# Surrogate-model predictions (not calculations)

Task: estimate the ML-r²SCAN shifted to the HSE06 gap result for barium zinc oxide (BaZn3O4) [P-62c, #190].
Answer: refractive index at long wavelengths 1.9

Q: What does ML-r²SCAN shifted to the HSE06 gap give for AgNbO2F2 [Cmmm]?
A: The refractive index at long wavelengths is 2.0.